ML-r2SCAN+rVV10 shifted to the HSE06 gap predicts that BaLi2SiSeS3 in Cm has an onset of direct absorption at 10 per μm of 4.9 eV.